According to ML-HSE06 with spin–orbit coupling, an In0.75Ga0.25As0.5625P0.4375/In0.25Al0.1875Ga0.5625As0.125Sb0.875 heterostructure, coherently strained to (001)-oriented GaSb (remark: this method failed a lab check) has an electron barrier from the first layer into the second of 0.67 eV.
According to ML-HSE06 with spin–orbit coupling, Al0.6875Ga0.3125P/In0.9375Al0.0625As on GaAs(001) (remark: this method failed a lab check) has an electron barrier from the first layer into the second of -0.39 eV.
According to ML-HSE06 with spin–orbit coupling, a Sn0.125Ge0.875/Cd0.9375Zn0.0625S heterostructure, coherently strained to (001)-oriented Zn0.0625Cd0.9375S (remark: this method failed a lab check) has an electron barrier from the first layer into the second of -0.10 eV.
At the ML-HSE06 with spin–orbit coupling level, an In0.625Al0.375As0.3125P0.6875/GaP0.0625As0.9375 heterostructure, coherently strained to (001)-oriented In0.375Al0.625As (remark: this method failed a lab check) shows an electron barrier from the first layer into the second of -0.36 eV.
According to ML-HSE06 with spin–orbit coupling, In0.5Ga0.5As/In0.0625Al0.9375As0.5625Sb0.4375 on GaP(001) (remark: this method failed a lab check) has an electron barrier from the first layer into the second of -0.01 eV.
According to ML-HSE06 with spin–orbit coupling, an In0.25Al0.0625Ga0.6875Sb/Ga0.625In0.375P heterostructure, coherently strained to (110)-oriented AlSb (remark: this method failed a lab check) has an electron barrier from the first layer into the second of -0.68 eV.
At the ML-HSE06 with spin–orbit coupling level, a GaP0.3125As0.6875/Mg0.5625Zn0.4375Se heterostructure, coherently strained to (001)-oriented GaAs (remark: this method failed a lab check) shows an electron barrier from the first layer into the second of 0.08 eV.
According to ML-HSE06 with spin–orbit coupling, Zn0.8125Cd0.1875Se0.3125Te0.6875/Al0.875Ga0.125Sb on ZnTe(001) (remark: this method failed a lab check) has an electron barrier from the first layer into the second of 0.40 eV.
At the ML-HSE06 with spin–orbit coupling level, an In0.1875Al0.6875Ga0.125N/Al0.75In0.25N heterostructure, coherently strained to (0001)-oriented GaN (remark: this method failed a lab check) shows an electron barrier from the first layer into the second of -0.16 eV.
According to ML-HSE06 with spin–orbit coupling, a Ga0.6875In0.3125As/InP0.9375As0.0625 heterostructure, coherently strained to (001)-oriented GaSb (remark: this method failed a lab check) has an electron barrier from the first layer into the second of 0.36 eV.
According to ML-HSE06 with spin–orbit coupling, a Ga0.375In0.625As/Zn0.5625Cd0.4375S0.8125Te0.1875 heterostructure, coherently strained to (001)-oriented GaAs (remark: this method failed a lab check) has an electron barrier from the first layer into the second of 0.36 eV.
At the ML-HSE06 with spin–orbit coupling level, a GaSb0.6875As0.3125/In0.375Al0.625As0.5P0.5 heterostructure, coherently strained to (001)-oriented GaAs (remark: this method failed a lab check) shows an electron barrier from the first layer into the second of -0.03 eV.